MgSc2Te4 [Pmm2]; ML-r2SCAN and r2SCAN+rVV10; static relative permittivity: 16.7
MgCd2Zn2Se5 [I-4m2]; ML-r2SCAN+rVV10; valence-band hole effective mass: 0.83 mₑ